Output of a DFT surrogate for possibly hypothetical materials (not calculations):

AlB3C3 (space group P21/c, monoclinic), neutral Vac_C, C-rich chemical potentials by ML-r2SCAN → formation energy of the unrelaxed defect 4.10 eV
calcium pyroantimonate (space group Imma, orthorhombic), neutral Vac_O, O-rich chemical potentials by ML-r2SCAN → formation energy of the unrelaxed defect 4.54 eV
Hf2O9As2 (space group Cmce, orthorhombic), neutral Vac_As, As-rich chemical potentials by ML-r2SCAN → formation energy of the unrelaxed defect 13.9 eV
Sr3Cu2Cd2Zn4 intermetallic (space group P-3m1, trigonal), neutral Vac_Zn, Zn-rich chemical potentials by ML-r2SCAN → formation energy of the unrelaxed defect 0.86 eV
B10O9N4 (space group Amm2, orthorhombic), neutral Vac_N, N-rich chemical potentials by ML-r2SCAN → formation energy of the unrelaxed defect 8.9 eV
TiLaTeS (space group P4/nmm, tetragonal), neutral Vac_Te, Te-rich chemical potentials by ML-r2SCAN → formation energy of the unrelaxed defect 3.83 eV
copper germanate (space group Pmma, orthorhombic), neutral Vac_O, O-rich chemical potentials by ML-r2SCAN+rVV10 → formation energy of the unrelaxed defect 4.02 eV
Sc4VRh5 intermetallic (space group P4/mmm, tetragonal), neutral Va_Sc, Sc-rich chemical potentials by ML-r2SCAN → formation energy of the unrelaxed defect 3.39 eV
SrMg2Ni9 intermetallic (space group R-3m, rhombohedral), neutral Vac_Sr, Sr-rich chemical potentials by ML-r2SCAN → formation energy of the unrelaxed defect 3.03 eV
Na3Ti3P7S25 (space group P63), neutral Na vacancy, Na-rich by ML-r2SCAN+rVV10 → formation energy of the unrelaxed defect 3.72 eV
Sr2AuZn7 (space group P-4m2), neutral Sr vacancy, Sr-rich by ML-r2SCAN → formation energy of the unrelaxed defect 3.23 eV
SnLaTe3P3 (space group R-3, rhombohedral), neutral Vac_P, P-rich chemical potentials by ML-r2SCAN → formation energy of the unrelaxed defect 2.01 eV
BaPt4Al12 intermetallic (space group Im-3, cubic), neutral Vac_Al, Al-rich chemical potentials by ML-r2SCAN → formation energy of the unrelaxed defect 1.73 eV
CoAs (space group Pnma), neutral As vacancy, As-rich by ML-r2SCAN → formation energy of the unrelaxed defect 1.98 eV
La5Pd2In4 intermetallic (space group Pbam, orthorhombic), neutral Vac_Pd, Pd-rich chemical potentials by ML-r2SCAN → formation energy of the unrelaxed defect 1.89 eV
rubidium gallium molybdenum oxide (RbGaMo2O8) (space group P-3m1, trigonal), neutral Vac_O, O-rich chemical potentials by ML-r2SCAN → formation energy of the unrelaxed defect 5.3 eV
YLiSiS4 (space group Pnma, orthorhombic), neutral Vac_S, S-rich chemical potentials by ML-r2SCAN+rVV10 → formation energy of the unrelaxed defect 3.63 eV
tin antimonide (SnSb2) (space group Pa-3, cubic), neutral Vac_Sb, Sb-rich chemical potentials by ML-r2SCAN → formation energy of the unrelaxed defect 1.24 eV
Sr7Ca9Ge14IrO46 (space group P1), neutral O vacancy, O-rich by ML-r2SCAN → formation energy of the unrelaxed defect 3.58 eV
Ba2NiN2 (space group I4/mmm), neutral Ni vacancy, Ni-rich by ML-r2SCAN → formation energy of the unrelaxed defect 3.43 eV
tantalum cobalt carbide (Ta3Co3C) (space group Fd-3m, cubic), neutral Vac_Co, Co-rich chemical potentials by ML-r2SCAN → formation energy of the unrelaxed defect 2.09 eV
NaPd2P2 (space group I4/mmm), neutral P vacancy, P-rich by ML-r2SCAN → formation energy of the unrelaxed defect 1.82 eV
beryllium rhodium oxide (BeRh2O4) (space group Fd-3m, cubic), neutral Vac_Rh, Rh-rich chemical potentials by ML-r2SCAN → formation energy of the unrelaxed defect 4.29 eV
Ca2AsSe2 (space group C2/m, monoclinic), neutral Vac_Se, Se-rich chemical potentials by ML-r2SCAN+rVV10 → formation energy of the unrelaxed defect 3.78 eV